Surrogate-model predictions for real and hypothetical materials (not simulated directly).

At the ML-PBEsol level, Co₆MoW in Pmm2 shows a heat of formation of -0.10 eV per atom. At the ML-r²SCAN+rVV10 level, one copper and one tellurium atom with their lattice sites swapped in CuTe in F4̄3m (charge: 0) shows a close anti-site pair energy of 2.33 eV. At the ML-PBEsol+SOC level, Mn₂Rb₃S₄ in C2/c shows an electrical resistivity at 300 K of 164 μΩ·cm. According to ML-HSE06, Fr2PoCl6 in Fm-3m has an estimated bandgap energy of 4.03 eV. According to ML-r²SCAN+rVV10, LaBiSe3 in Pnma (at 300 K) has a monoisotopic lattice thermal conductivity of 1.24 W/mK. At the ML-r²SCAN level, PdGa₃Sc₁₅Zr₈(0001) surface in P6₃/mmc shows a work function of 3.38 eV. At the ML-r²SCAN with HSE06 band edges level, a substitutional C impurity at the O site in AlCuO₂ in R3̄m (remark: further charges may be stable) shows a (0/−) defect level above the top of the valence band of 1.75 eV. At the ML-HSE06 level, YNbSiGe7O20 in P2 shows a high-frequency dielectric constant ε_∞ of 3.23. At the ML-r²SCAN level, amorphous Ge21Sb7Te72 (remark: a learned potential made the glass) shows a static dielectric constant of 31.9. At the ML-r²SCAN with HSE06's shift level, amorphous AsSbTeS (atomic ratio As:Sb:Te:S = 20:6:47:27) (remark: a learned potential made the glass; this method failed a lab check) shows an estimated Tauc gap of 0.79 eV. According to ML-r²SCAN+rVV10, amorphous In69Ag13Mg11Sr7 oxide (remark: a learned potential made the glass) has a mass density ρ_m of 6.48 g/cm^3. At the ML-HSE06+SOC level, the InGaP (43.75% In)/SiGe (3.125% Ge) heterojunction grown on GaAs(110) (remark: this method failed a lab check) shows a conduction band lineup (second layer measured from the first layer) of -0.57 eV. At the ML-r²SCAN+U level, Sr₉Ba₆SiO₁₇ in P4̄m2 (remark: without LO-TO splitting) shows a maximum zone-center phonon frequency (no LO-TO splitting) of 647 1/cm. According to ML-r²SCAN, Ru₂Tc₆Fe₂Tm₄Gd(112̄3) surface in R3̄m has a work function of 3.58 eV. At the ML-r²SCAN level, AlPd₄Ni in Cmmm shows a heat of formation of -0.42 eV per atom. According to ML-r²SCAN+rVV10, two-layer Mn₃Te₄ (remark: this method failed a lab check) has a work of adhesion of 0.505 J/m^2. At the ML-optB86b-vdW level, Ti₃Te₂Se₄ in P3̄m1 shows an estimated bandgap energy of 0.00 eV. According to ML-r²SCAN, AlGd(116) surface in P4̄m2 has a ΔE_OOH* (r2SCAN) of 1.35 eV. At the ML-r²SCAN+D3 level, amorphous Ge7Ga7Te86 (remark: a learned potential made the glass) shows a formation energy per atom of 0.04 eV per atom. At the ML-r²SCAN level, the aluminum nitride (101̄0)–NbCo₂Ga interface shows an interfacial energy γ of 2.86 J/m^2. According to ML-r²SCAN+rVV10, La8Ga3Ge4Pt in P-6c2 has a Drude plasma frequency of 1.67 eV. According to ML-HSE06, TiYP₂ in R3̄m has an estimated bandgap energy of 0.00 eV. At the ML-r²SCAN+rVV10 level, amorphous Al42Si40P18 oxide (remark: a learned potential made the glass) shows a Young's modulus of elasticity of 76 GPa. At the ML-r²SCAN+rVV10 with HSE06 band edges level, a film of potassium bismuth sulfide (101̄4) on Cu₂ZnSiTe₄(001) shows a valence band lineup (film measured from the substrate) of -1.41 eV.